# Machine-learning estimates for real and hypothetical materials

Task: estimate the ML-r2SCAN+rVV10 result for Be(0001)/SrF2(111) (remark: this method failed a lab check).
Answer: interface separation energy 0.44 J/m²

Q: What does ML-HSE06 give for Zn2HfNbO6 (C2/m, no. 12)?
A: The predicted bandgap energy is 1.64 eV.

Task: estimate the ML-HSE06 result for Ga4Ti3O12 (P6_3/mmc, no. 194).
Answer: formation energy per atom -2.46 eV/atom

Task: estimate the ML-r2SCAN result for a (001) slab of BaZn2In (Pmma, no. 51).
Answer: workfunction 2.39 eV